ML-r²SCAN predicts that monoclinic ZrScPd2Au2Pt2 in Pm, No. 6 has a Drude plasma energy ħΩ_p of 4.07 eV.

ML-r²SCAN gives tetragonal TaI2As2 in I4/mmm, No. 139 a Drude plasma energy ħΩ_p of 3.31 eV.

ML-r²SCAN gives tetragonal SrRh2Cu4 in I4/mmm, No. 139 a Drude plasma energy ħΩ_p of 3.91 eV.

ML-r²SCAN gives CuTiMoS4 in Pm a Drude plasma energy ħΩ_p of 1.62 eV.

ML-r²SCAN predicts that orthorhombic SrCa3Co3Ni9Au8 in Cmmm, No. 65 has a Drude plasma energy ħΩ_p of 3.38 eV.

ML-r²SCAN predicts that orthorhombic Pm14Tl7Co2Te10 in Cmcm, No. 63 has a r2SCAN plasma frequency of 1.53 eV.

ML-r²SCAN predicts that hexagonal MnAlSi in P-6m2, No. 187 has a Drude plasma energy ħΩ_p of 2.34 eV.

ML-r2SCAN+rVV10 gives orthorhombic La5Ge2Bi2 in Cmce, No. 64 a Drude plasma energy ħΩ_p of 1.50 eV.

ML-r²SCAN predicts that tetragonal Ca5TaInCu2W3 in I4/mcm, No. 140 has a Drude plasma energy ħΩ_p of 2.76 eV.

ML-r²SCAN predicts that rhombohedral Ba14La35YbGa5 in R-3m, No. 166 has a Drude plasma energy ħΩ_p of 1.32 eV.

ML-r²SCAN gives orthorhombic Zn4InCu4Ni4Pd3 in Cmmm, No. 65 a Drude plasma energy ħΩ_p of 5.25 eV.

ML-r²SCAN gives TiBeZn18Cu4 in P6/mmm a Drude plasma energy ħΩ_p of 4.33 eV.

ML-r²SCAN predicts that Ca2ZnIn3 in Pmm2 has a Drude plasma energy ħΩ_p of 5.03 eV.

ML-r²SCAN predicts that trigonal Ca12Zn3Cu13Ag5Sn9 in P3m1, No. 156 has a Drude plasma energy ħΩ_p of 3.34 eV.

ML-r²SCAN predicts that orthorhombic MnIr6Rh5 in Immm, No. 71 has a Drude plasma energy ħΩ_p of 4.46 eV.

ML-r²SCAN predicts that orthorhombic Ba3Ge4 in Immm, No. 71 has a Drude plasma energy ħΩ_p of 2.81 eV.

ML-r²SCAN gives tetragonal CaLa2MgCo in P4/mmm, No. 123 a Drude plasma energy ħΩ_p of 3.09 eV.

ML-r²SCAN predicts that MgTi9V2Se12 in Imma has a Drude plasma energy ħΩ_p of 1.25 eV.

ML-r²SCAN gives tetragonal La3YAu4 in P4/mmm, No. 123 a Drude plasma energy ħΩ_p of 4.82 eV.

ML-r²SCAN gives orthorhombic Ba2PtSn3 in Pmm2, No. 25 a Drude plasma energy ħΩ_p of 2.67 eV.

ML-r²SCAN gives Sc2Ag6Zn3 in I422 a Drude plasma energy ħΩ_p of 4.08 eV.

ML-r²SCAN gives HfCa3 in P63/mmc a Drude plasma energy ħΩ_p of 1.99 eV.

ML-r²SCAN predicts that Ba3RhZn3 in C2/m has a Drude plasma energy ħΩ_p of 2.30 eV.

ML-r²SCAN gives tetragonal YAlGa2 in P4/mmm, No. 123 a Drude plasma energy ħΩ_p of 6.61 eV.